Estimates, from a fitted model

For each compound: ML-estimated band gap [eV]; ML-estimated characteristic Debye temperature [K]; ML-estimated formation enthalpy [eV/atom]
B$_{2}$F$_{2}$O$_{3}$Zn | 6.94, 560, -2.68
ErGaO3 | 4.89, 490, -3.14
RbBrO$_{2.85}$S$_{0.15}$ | 4.90, 200, -0.84
CoFe2S3 | 0.70, 320, -0.53
AgI$_{0.92}$F$_{0.08}$ (P6$_{3}$mc) | 2.43, 100, -0.34
K$_{2}$AgBi$_{0.9}$Sb$_{0.1}$Cl$_{6}$ | 2.67, 170, -1.44
MnNaPS$_{4}$ | 2.89, 260, -0.86
AgF$_{2}$Na | 4.21, 270, -2.02
P$_{0.8009}$As$_{0.3271}$Se$_{2}$ (R3m) | 1.95, 160, -0.13
Br$_{2}$CFe$_{2}$O$_{2}$ | 2.89, 200, -1.00
LaNaOSe | 3.49, 270, -2.58
Cu2ZnSn0.3Si0.7S4 | 2.35, 340, -0.67
Na2In2SnSe6 | 2.20, 160, -0.78
K$_{2}$SnAu$_{2}$O$_{0.2}$S$_{3.8}$ (P$\bar{1}$) | 2.66, 140, -0.74
Ta$_{1.95}$V$_{0.05}$Tl$_{4}$S$_{11}$ | 1.64, 150, -0.58
Ag$_{2}$AlInSe$_{4}$ | 1.88, 190, -0.59